Formula; Space group; Case; Functional; Remark; Result
FeIr3Zr4; P4/mmm; -; ML-DFT-r2SCAN; -; ħω_p 4.7 eV
LiO6RbV2; C2/c; -; ML-DFT-r2SCAN; -; conduction-band effective mass 7 m_e
KNbO3/Pb0.5Ba0.5TiO3 heterojunction, (001) orientation, at the in-plane lattice constant of AgNbO3; -; -; an ML model of a dielectric-dependent hybrid + spin-orbit coupling; this method failed a lab check; CBO (Ba0.5Pb0.5TiO3 − KNbO3) 0.5 eV
CdSe4TeZn4; Imm2; -; ML-r2SCAN+rVV10; -; predicted energy gap 1.3 eV
K2O22U7; Pbam; -; ML-DFT-r2SCAN; -; mh* 5 m_e
CrO3RuScSr2; P4/nmm; -; ML-DFT-HSE06; -; predicted energy gap 0.0 eV
AgYTe2 (001) (P-42_1m) with a Hf3Ge2 (100) (P4/mbm) overlayer; -; -; ML-r2SCAN+rVV10 with HSE06 band edges; this method failed a lab check; n-type Schottky barrier 0.4 eV
CaS (100) (Fm-3m) with an Y4C5 (100) (Pbam) overlayer; -; -; ML-r2SCAN+rVV10 with HSE06 band edges; this method failed a lab check; n-type Schottky barrier 0.5 eV
AlCaLaO6Si; F-43m; -; ML-r2SCAN+U; -; conduction-band effective mass 0.9 m_e
BBeGa; F-43m; -; ML-DFT-r2SCAN; -; shear elastic modulus 109 GPa
AgIn5RhS8Se; Pmc2_1; -; ML-r2SCAN+rVV10; -; predicted energy gap 0.2 eV
Al14Ca11O32; C2; Mg substituting for Al; an ML model of the study of a defect (r2SCAN, against HSE06's band edges); further charges may be stable; E_form (mid-gap Fermi level, growth conditions favoring the defect) 1.3 eV
Mn6O12Ti; R-3; V_{O} migration, ion charge: -2, path: the easiest; ML-r2SCAN on a learned potential's paths; -; migration energy 0.8 eV
CaP2; Pnma; neutral P monovacancy, P-rich chemical potentials; ML-DFT-r2SCAN; -; formation energy 0.9 eV
FrLaSe2; Amm2; -; ML-r2SCAN+rVV10; without LO-TO splitting; highest Γ-point phonon frequency 159 cm-1
O21Rb2Si10; P-1; -; ML-r2SCAN, quasi-harmonic to first order; -; αV/3 at 300 K (r2SCAN) 6 ppm/°C